Surrogate-model predictions

crystal; system; theory; result
monoclinic HfO2; Cu at a Hf site paired with a La_Hf substitution; ML-HSE06; fixed-charge binding energy for Cu_Hf(0) + La_Hf(-1) → Cu_Hf–La_Hf(-1) 1.28 eV
quartz-type GeO2; N on O's site next to Sc on Ge's site; ML-predicted HSE06; neutral complex dissociation energy 1.21 eV
β-Ga2O3; Fe on Ga's site next to interstitial F; ML-predicted HSE06; binding energy of the neutral pair 0.28 eV
germanium; Ga substituting for Ge and a single Cl atom replacing Ge side by side; ML-estimated HSE06; binding energy (positive if they attract) (Cl_Ge(+1) + Ga_Ge(-1) → Cl_Ge–Ga_Ge(0)) 1.03 eV